Estimated by a model fitted to DFT

Formula  Space group  System  Theory  Remark  (2+/+) thermodynamic transition level above the valence band edge [eV]
wurtzite aluminum nitride  P63mc, No. 186  La_Al–Si_Al  ML-hybrid DFT (HSE06)  shallow levels aren't counted  0.14